Rough figures, taken from calculations and perturbed at random

formula; space group; system; method; remark; result
α-Al2O3; R-3c; Ga on Al's site next to Zn on Al's site; approximate HSE06; "some electrons of Ga_Al–Zn_Al(-3) may be the host's own; some electrons of Ga_Al(-2) may be the host's own"; binding energy E_b (energy released on pairing) for Ga_Al^{2-} + Zn_Al^{-} -> (Ga_Al-Zn_Al)^{3-} -0.56 eV
wurtzite GaN; -; H–N complex (H_i–N_i); approximate HSE06; -; binding energy E_b (energy released on pairing) for H_i^{+} + N_i^{+} -> (H_i-N_i)^{2+} 0.15 eV
baddeleyite-type HfO2; -; S–W complex (S_O–W_Hf); approximate HSE06; a level of S_O–W_Hf may be missing; (+/2+) thermodynamic transition level above the valence band edge 2.64 eV
monoclinic ZrO2; -; Hf–Hf complex (Hf_Zr–Hf_Zr); approximate HSE06; -; binding energy E_b (energy released on pairing) for Hf_Zr^{0} + Hf_Zr^{0} -> (Hf_Zr-Hf_Zr)^{0} -0.23 eV
wurtzite AlN; -; Ca–O complex (Ca_Al–O_N); approximate HSE06; -; binding energy E_b (energy released on pairing) for neutral pair from neutral constituents 5.77 eV
diamond cubic Si; Fd-3m; Ga on Si's site next to interstitial Fe; approximate HSE06; -; (0/+) thermodynamic transition level above the valence band edge 0.86 eV